Surrogate-model predictions

Task: estimate the surrogate hybrid DFT (HSE06) result for the (Sb$_\text{Al}$–Cl$_\text{O}$) defect complex in α-aluminum oxide.
Answer: complex binding energy (neutral defects, positive means attraction) 2.17 eV